Values estimated by a neural network for materials that may not exist (not simulated directly)

formula & space group & case & method & remark & formation energy with Fermi level at valence band top (charge +2) [eV] \\
\hline
trigonal Sr₃Al₃Ge₂SbO₁₄ & P321 & substitutional niobium impurity at the germanium site (Nb_{Ge}), in the growth that favours it most & ML-r2SCAN with HSE06 band edges & further charges may be stable & -2.60 \\
trigonal MgZn₄S₅ & P3m1 & sulfur vacancy (V_{S}), in the growth that favours it most & ML-r2SCAN with HSE06 band edges & further charges may be stable & -1.39 \\
orthorhombic GaBO₃ & Pnma & gallium self-interstitial (Gaᵢ), in the growth that favours it most & ML-r2SCAN with HSE06 band edges & further charges may be stable & -1.67 \\
orthorhombic La₃ScO₆ & Cmc2₁ & oxygen self-interstitial (Oᵢ), in the growth that favours it most & ML-r2SCAN with HSE06 band edges & further charges may be stable & 0.49 \\
BaZrO3 & I4/mcm & interstitial Ba, in the growth that favours it most & ML-r2SCAN with HSE06 band edges & further charges may be stable & 0.06 \\
trigonal MgSc₆Si₂S₁₄ & P3 & substitutional iron impurity at the scandium site (Fe_{Sc}), in the growth that favours it most & ML-r2SCAN+rVV10 with HSE06 band edges & further charges may be stable & 0.40 \\
orthorhombic CuYS₂ & P222₁ & sulfur self-interstitial (Sᵢ), in the growth that favours it most & ML-r2SCAN with HSE06 band edges & further charges may be stable & 1.24 \\
tetragonal MgGeAs₂ & I4̄2d & germanium vacancy (V_{Ge}), in the growth that favours it most & ML-r2SCAN+rVV10 with HSE06 band edges & further charges may be stable & 1.73 \\
rhombohedral Li₈CeO₆ & R3̄ & substitutional nitrogen impurity at the oxygen site (N_{O}), in the growth that favours it most & ML-r2SCAN with HSE06 band edges & further charges may be stable & 0.71 \\
rhombohedral Al₅SeS₄ & R3m & selenium self-interstitial (Seᵢ), in the growth that favours it most & ML-r2SCAN+rVV10 with HSE06 band edges & further charges may be stable & 1.50 \\
tetragonal GaAlP₂ & P4̄m2 & substitutional nickel impurity at the gallium site (Ni_{Ga}), in the growth that favours it most & ML-r2SCAN with HSE06 band edges & further charges may be stable & 2.02 \\
tetragonal BaNaLiSnS₄ & I4̄2m & tin-on-lithium antisite (Sn_{Li}), in the growth that favours it most & ML-r2SCAN with HSE06 band edges & further charges may be stable & -1.91 \\
hexagonal LaSeF & P6₃/mmc & substitutional nitrogen impurity at the selenium site (N_{Se}), in the growth that favours it most & ML-r2SCAN with HSE06 band edges & further charges may be stable & 1.23 \\
trigonal Be₂SeS & P3m1 & beryllium vacancy (V_{Be}), in the growth that favours it most & ML-r2SCAN with HSE06 band edges & further charges may be stable & 2.43 \\
YVO4 & I41/a & Mn on Y's site, in the growth that favours it most & ML-r2SCAN with HSE06 band edges & further charges may be stable & -0.50 \\
orthorhombic CuZnO₂ & Pna2₁ & copper vacancy (V_{Cu}), in the growth that favours it most & ML-r2SCAN with HSE06 band edges & further charges may be stable & 1.69 \\
SrCa4O5 & C2/m & Pd on Ca's site, in the growth that favours it most & ML-r2SCAN with HSE06 band edges & further charges may be stable & -1.04 \\
Ga2AlN3 & Imm2 & Ni on Ga's site, in the growth that favours it most & ML-r2SCAN with HSE06 band edges & further charges may be stable & 2.90 \\
sulvanite-type Cu₃TaTe₄ & - & substitutional vanadium impurity at the copper site, in the growth that favours it most & ML-r2SCAN+rVV10 with HSE06 band edges & further charges may be stable & 1.07 \\
tetragonal BeCd₄S₅ & I4̄ & sulfur vacancy (V_{S}), in the growth that favours it most & ML-r2SCAN+rVV10 with HSE06 band edges & further charges may be stable & -1.26 \\
monoclinic Zn₃TeS₂ & Cc & substitutional nickel impurity at the zinc site (Ni_{Zn}), in the growth that favours it most & ML-r2SCAN with HSE06 band edges & further charges may be stable & 1.02 \\
orthorhombic Cs₂TiO₃ & Cmcm & titanium-on-cesium antisite (Ti_{Cs}), in the growth that favours it most & ML-r2SCAN with HSE06 band edges & further charges may be stable & -4.04 \\
tetragonal BiOF & P4/nmm & substitutional vanadium impurity at the bismuth site, in the growth that favours it most & ML-r2SCAN+rVV10 with HSE06 band edges & further charges may be stable & -2.35 \\
monoclinic Ge(TeO₃)₂ & P2₁/c & substitutional nitrogen impurity at the oxygen site (N_{O}), in the growth that favours it most & ML-r2SCAN with HSE06 band edges & further charges may be stable & 1.14 \\